Machine-learning estimates, not calculations

| Crystal | Theory | Remark | Work of separation [J/m²] |
|---|---|---|---|
| AgScO2(01-12) (R-3m)/Y2Si2O7(110) (C2/m) | ML-predicted r2SCAN+rVV10 | - | 1.29 |
| BiOBr(001) (P4/nmm)/BaO(100) (Fm-3m) | ML-predicted r2SCAN+rVV10 | - | 0.35 |
| RbF(100) (Fm-3m)/FeSi(100) (P213) | ML-predicted r2SCAN+rVV10 | - | 0.47 |
| SrRuO3(100) (Pnma)/Pd2B(010) (Pnnm) | ML-predicted r2SCAN+rVV10 | - | 2.27 |
| Y2BiO2(001) (I4/mmm)/Ba4Sb2O(001) (I4/mmm) | ML-predicted r2SCAN+rVV10 | this method failed a lab check: work of separation | 0.94 |
| Cu(111) (Fm-3m)/LuRh2(111) (Fd-3m) | ML-predicted r2SCAN+rVV10 | - | 3.6 |
| Mg2Ge(111) (Fm-3m)/YI3(0001) (R-3) | ML-predicted r2SCAN+rVV10 | - | 0.32 |
| Ag(110) (Fm-3m)/TmTl(100) (Pm-3m) | ML-predicted r2SCAN+rVV10 | - | 2.42 |
| MgGa2O4(001) covered by Ag(111) | ML-predicted r2SCAN+rVV10 | this method failed a lab check: a work of adhesion's change between two substrates | 0.64 |
| P42/mnm SnO2(101) on P42/m La2Pd2O5(110) | ML-predicted r2SCAN+rVV10 | - | 1.91 |
| TaMoN(001) (P4/nmm)/SrCuAs(0001) (P63/mmc) | ML-predicted r2SCAN+rVV10 | this method failed a lab check: work of separation | 0.72 |
| Zr2Si(101) (I4/mcm)/V(100) (Im-3m) | ML-predicted r2SCAN+rVV10 | - | 3.64 |
| HfTe2(0001) (P-3m1)/RbAu(110) (Pm-3m) | ML-predicted r2SCAN+rVV10 | this method failed a lab check: work of separation | 0.44 |
| Co2Si(001) (Pnma)/SnSe2(0001) (P-3m1) | ML-predicted r2SCAN+rVV10 | this method failed a lab check: work of separation | 2.07 |
| R-3m PtCoO2(01-12) on Pbcm PbO(100) | ML-predicted r2SCAN+rVV10 | this method failed a lab check: work of separation | 0.64 |
| Ca(111) on Nb-ended Nb2AlC(0001) (211 MAX structure) | ML-predicted r2SCAN+rVV10 | this method has passed no lab check, and failed one on pairs that react | 2.31 |